Values estimated by a neural network (not calculations)

According to ML-r2SCAN+rVV10, Os(0001) on N-ended Ti3AlN(001) (antiperovskite structure) (remark: this method failed a lab check) has an interfacial work of separation of 4.15 J/m2.

At the ML-r²SCAN level, MoTi4C3 (space group P63/mmc, hexagonal) shows an intrinsic resistivity at 300 K of 50 uOhm cm.